Machine-learning estimates, not calculations

With ML-r²SCAN+rVV10, we obtain for PdCu<sub>3</sub> (110) [Pm-3m] on top of lanthanum aluminate (01-12) [R-3c] (remark: this method failed a lab check: work of separation) an ideal work of separation of 1.42 J m⁻².